# ML estimates (not simulated directly)

Zn₂Al₆Ge₃Se₁₃ in I-42d, #122 / ML-hybrid DFT (HSE06) / estimated E_g (direct) 1.87 eV
Sc₃PoTe in P4/nmm, #129 / ML-DFT (r2SCAN) / √⟨v_F²⟩ 3.32 ×10⁵ m/s